Estimates, from a fitted model

# ML-estimated refractive index
F7 Hf1 Na1 Zn1 | 1.43
K1 O2 Tb1 | 1.84
CsZnF3 | 1.51
trigonal Ag1 C2 N2 Rb1 (P-31c) | 1.49
Au1 Cl1 Mg2 O3 | 1.93
N1 Na1 O1 Si1 | 1.71
Ba2AlFeO5 | 1.96
La2 O4 Sr1 | 2.02
ZnSi0.96Sn0.04As2 | 3.30
Ba1 Lu2 O4 | 1.99
Ag1 B1 Be2 F2 O3 | 1.58
Li1 Na1 O4 Se1 | 1.54
Hf0.66Y0.34O1.9 | 2.06
P213 Rb2Sr2S3O12 | 1.55
Ba1 Cl4 H4 O2 Rb2 | 1.58
Ag2ZnAl0.4Fe0.6F7 | 1.59